a-Al2O3-SiO2-Y2O3-TiO2 (molar ratio 28:47.6:11.9:12.6) by ML-DFT-HSE06 (remark: a learned potential made the glass) -> estimated electronic band gap taking tail states into account 4.7 eV
a-Ta2O5-HfO2-TiO2 (molar ratio 69.5:16.9:13.6) by ML-DFT-r2SCAN (remark: a learned potential made the glass) -> dielectric constant κ (static) 19
Y2FeGa3 (space group P6_3/mmc) by ML-DFT-r2SCAN (remark: without LO-TO splitting) -> highest Γ-point phonon frequency 244 1/cm
Fe2Co7Ni (11-1) surface (space group C2/m) by ML-DFT-r2SCAN -> surface energy 2.6 J m-2
C2/m Sr2Ru3O10(100) on Pnnm CaCl2(100), fit 4 by ML-r2SCAN+rVV10 with HSE06 band edges (remark: this method failed a lab check) -> n-type Schottky barrier height 3.8 eV
scandium fluoride (space group P-3m1) by ML-DFT-r2SCAN -> low-frequency dielectric constant 8
Y8Ge3C9N24 (space group P2/c), N-site vacancy by ML-DD-RSH-CAM (remark: further charges may be stable) -> ε(+1/0) − Ev 3.8 eV
TlIn5S8 (space group C2/m), evaluated at temperature T = 300 K by ML-r2SCAN+rVV10 -> monoisotopic lattice thermal conductivity 0.7 W/m-K
Ta6PdPt (space group Pm-3) by ML-DFT-r2SCAN -> estimated band gap 0.0 eV
Ni2TiAl (space group Fm-3m) by ML-DFT-r2SCAN -> electron-phonon resistivity at 300 K 46 micro-ohm cm
a-HfO2-SiO2-Al2O3-Sc2O3 (molar ratio 60.1:24.3:9.2:6.4) by ML-r2SCAN+rVV10 (remark: a learned potential made the glass) -> formation energy per atom -3.5 eV/atom
a-Nb2O5-SiO2-TiO2 (molar ratio 28.2:42.3:29.5) by ML-r2SCAN+rVV10 (remark: a learned potential made the glass) -> formation energy per atom -3.0 eV/atom